Estimated by a model fitted to DFT

rutile SnO2, F-on-O substitution in the first coordination shell of W at a site normally held by Sn
functional: ML-estimated HSE06
neutral-state association energy: 0.16 eV

zinc-blende SiGe [F-43m], nearest-neighbor pair of interstitial Cu and a P atom occupying a Ge site, an ordered alloy
functional: estimated HSE06
binding energy (attraction positive) for P_Ge(+1) + Cu_i(-1) → P_Ge–Cu_i(0): 0.74 eV

hexagonal GaN, Ge on Ga's site next to interstitial Li
functional: ML-predicted HSE06
remark: shallow levels aren't counted
+2/0 thermodynamic level (from VBM): 3.19 eV

hexagonal La2O3 [P-3m1], Zr on the La sublattice with the Co_i defect as its nearest neighbour
functional: ML-predicted HSE06
remark: shallow levels aren't counted
transition level below conduction band (-1/-2): 0.4 eV

Sc2O3 [Ia-3], As migration by the vacancy mechanism, bixbyite, on Sc's site, paired with a vacancy of Sc, charge -1
functional: ML-predicted HSE06
migration enthalpy: 2.63 eV

TiO2, Mo interstitial carrying total charge +3, rutile
functional: surrogate HSE06
migration barrier: 1.78 eV

HfZrO4 [Pc], nearest-neighbour configuration of the Y-on-Hf substitution and Cd occupying one Hf site, an ordered alloy
functional: estimated HSE06
binding energy associated with Cd_Hf(0) + Y_Hf(-1) → Cd_Hf–Y_Hf(-1): 0.39 eV

ZnTe [F-43m], Sr_Zn substitutional defect as a nearest neighbour of W on the Zn sublattice
functional: ML-predicted HSE06
binding energy (attraction positive) for Sr_Zn(0) + W_Zn(+1) → Sr_Zn–W_Zn(+1): 0.13 eV

cubic diamond (C), Cu_i interstitial beside a Ge_C substitution
functional: ML-predicted HSE06
binding energy (positive if they attract) (between neutral defects): 0.1 eV

ZrO2 [P42/nmc], interstitial zinc diffusion, tetragonal, charge 0
functional: surrogate r2SCAN
migration barrier: 1.31 eV

β-Si3N4, first-neighbour pair formed by a single Ge atom replacing Si and substitutional Li on the Si site
functional: surrogate HSE06
binding energy of the -1 complex: 0.19 eV

B1 MgO, P on Mg's site next to interstitial Be
functional: ML-estimated HSE06
remark: shallow levels aren't counted
depth of the +3/+1 level below the CBM: 2.72 eV

Cu2O [Pn-3m], C_O-Sr_Cu complex
functional: estimated HSE06
remark: shallow levels aren't counted
0/-1 ionization level above the VBM: 1.18 eV

alpha-Al2O3, complex of a single Sn atom replacing Al and one Ca atom in place of a host Al atom at nearest-neighbour separation
functional: estimated HSE06
complex binding energy, Ca_Al(-1) + Sn_Al(-1) → Ca_Al–Sn_Al(-2): -0.17 eV

zinc-blende InP, gallium substituting for phosphorus next to an extra, interstitial hydrogen atom
functional: ML-HSE06
binding energy (positive if they attract) (Fermi level at the valence band's top): 0.18 eV

ZrSiO4 [I41/amd], extra Cr atom between lattice sites and one Se atom in place of a host O atom side by side
functional: surrogate HSE06
remark: shallow levels aren't counted
+2/+1 charge-state transition energy above the VBM: 3.18 eV

cubic GaP, O_P-Na_i complex
functional: ML-HSE06
binding energy (positive if they attract) (O_P(-1) + Na_i(+1) → O_P–Na_i(0)): 1.05 eV

wurtzite AlN, nearest-neighbour configuration of the Mn_Al substitutional defect and a single P atom replacing N
functional: estimated HSE06
remark: shallow levels aren't counted
ε(+2/+1) referenced to the valence band edge: 1.01 eV

Si-I, Pd on Si's site next to interstitial Na
functional: ML-HSE06
binding energy (positive if they attract) (Pd_Si(0) + Na_i(+1) → Pd_Si–Na_i(+1)): 0.24 eV

h-BN, 1NN complex of C at an interstitial site with a single Mg atom replacing B
functional: surrogate HSE06
binding energy (positive if they attract) (Mg_B(-1) + C_i(+1) → Mg_B–C_i(0)): 2.56 eV

wurtzite BeO, Li_Be substitutional defect paired with C on the O sublattice at nearest-neighbour distance
functional: ML-estimated HSE06
neutral-state association energy: 3.25 eV

germanium, Cl at a Ge site next to Sb replacing a Ge atom
functional: ML-estimated HSE06
equilibrium binding energy at the conduction band's bottom: 1.15 eV

GaAs, +1 state of interstitial S, zinc-blende
functional: estimated r2SCAN
kinetic barrier to long-range diffusion: 0.97 eV

wurtzite ZnO [P63mc], Cu replacing a Zn atom next to an extra, interstitial Ni atom
functional: ML-estimated HSE06
remark: shallow levels aren't counted
transition level for +1/0 relative to the VBM: 1.82 eV

HfO2 [Pca21], one Sn atom in place of a host Hf atom as a nearest neighbour of Ti occupying one Hf site
functional: ML-predicted HSE06
remark: shallow levels aren't counted
thermodynamic charge transition level (-3/-4) from the valence band: 5.49 eV

cubic Y2O3, Ag on Y's site next to Hf on Y's site
functional: ML-estimated HSE06
pair binding energy (Ag_Y(0) + Hf_Y(+1) → Ag_Y–Hf_Y(+1)): 0.26 eV

Au, C(Au) diffusing via V(Au), fcc
functional: ML-r2SCAN
migration barrier: 0.53 eV

4H-SiC, substitutional Si on the C site and Pt substituting for C side by side
functional: ML-estimated HSE06
Fermi-level-dependent binding energy at the valence band's top: 0.21 eV

zinc-blende AlAs, F on As moving with a neighbouring V_As in charge state -1
functional: surrogate HSE06
migration barrier: 2.55 eV

zinc-blende ZnSe [F-43m], fluorine substituting for selenium next to a Li_i interstitial
functional: ML-estimated HSE06
binding energy (positive if they attract) (between neutral defects): 1.15 eV

InGaAs2, Sc interstitial, q = +3, ordered zinc-blende
functional: ML-predicted HSE06
migration barrier: 1.27 eV

fluorite CaF2, Ge on Ca's site next to Se on F's site
functional: ML-predicted HSE06
binding energy (attraction positive) for Ge_Ca(+2) + Se_F(+1) → Ge_Ca–Se_F(+3): 0.56 eV